Formula  Space group  Case  Method  Remark  Result
Ge<sub>3</sub>Sc  Pm-3n  germanium diffusion via vacancies, path: the easiest  ML-r2SCAN on a learned potential's paths  -  migration energy barrier 0.16 eV
amorphous In<sub>0.66</sub>Al<sub>0.23</sub>Sn<sub>0.11</sub>O<sub>1.555</sub>  -  -  ML-r2SCAN with HSE06's shift  a learned potential made the glass; this method failed a lab check  predicted Tauc-plot optical bandgap 2.46 eV
Cu<sub>6</sub>NiSn  P2<sub>1</sub>/m  -  ML-r²SCAN  -  E<sub>f</sub> 0.01 eV atom⁻¹
amorphous Ge<sub>0.16</sub>As<sub>0.27</sub>Te<sub>0.04</sub>Se<sub>0.53</sub>  -  -  ML-r2SCAN+D3  a learned potential made the glass  ΔE<sub>f</sub> -0.07 eV atom⁻¹
P-31m Ta<sub>2</sub>N (0001) on a P-3m1 PdTe<sub>2</sub> (0001) substrate  -  -  ML-r2SCAN+rVV10  this method failed a lab check  interface separation energy 2.88 J/m²
CuSe<sub>2</sub>/4H-SiC (0001)  -  -  ML-r²SCAN  -  interface energy per unit area 1.20 J/m²
amorphous Al<sub>0.5</sub>K<sub>0.24</sub>Ca<sub>0.17</sub>Si<sub>0.09</sub>O<sub>1.22</sub>  -  -  ML-r2SCAN+rVV10  a learned potential made the glass  energy of formation -3.04 eV atom⁻¹
AcGaN<sub>3</sub>Y (010)  Fdd2  from the bulk band edges  ML-HSE06  -  E<sub>vac</sub> − E<sub>VBM</sub> 3.48 eV
F<sub>36</sub>TaY<sub>11</sub>  P1  -  ML-r²SCAN  -  bulk modulus 105 GPa
Mn2Ir5Al  I4/mmm  (001) surface  ML-r²SCAN  -  r2SCAN-calculated hydrogen adsorption energy ΔE_H -0.59 eV
Cs<sub>24</sub>O<sub>7</sub>Te<sub>4</sub> (11-1)  Pm  -  ML-r2SCAN+rVV10  -  E<sub>vac</sub> − E<sub>VBM</sub> 1.83 eV
Ag3STe4  C2/m  -  ML-r2SCANh  -  E<sub>f</sub> 0.00 eV atom⁻¹
As<sub>3</sub>Au<sub>4</sub>La<sub>2</sub>Zn  P-4m2  -  ML-r²SCAN  -  plasma frequency 3.21 eV
Br<sub>4</sub>Nb (100)  C2/m  from the bulk band edges  ML-r2SCAN+rVV10  -  E<sub>vac</sub> − E<sub>VBM</sub> 6.33 eV
CdV2O6  C2/m  N on O's site  ML-HSE06  further charges may be stable  (+1/0) thermodynamic transition level above the valence band edge 1.17 eV
AgSi<sub>3</sub>Y<sub>2</sub>  R-3m  -  ML-r²SCAN  -  bulk modulus 97 GPa